Estimates for ideal, clean interfaces

cubic LaPt2(110) on a monoclinic Pd5B2(100) substrate | estimated r2SCAN+rVV10 | work of separation W_sep: 2.67 J/m²
P6/mmm ZrB2(0001) on Pm-3m LaCd(100) | estimated r2SCAN+rVV10 | work of separation W_sep: 3.87 J/m²
hexagonal cadmium(0001) on an orthorhombic titanium digermanide (111) substrate | estimated r2SCAN+rVV10 | work of separation W_sep: 1.03 J/m²
tetragonal zirconium silicon selenide (001) on a monoclinic V2Se9(110) substrate | estimated r2SCAN+rVV10 (remark: this method failed a lab check: work of separation) | work of separation W_sep: 0.24 J/m²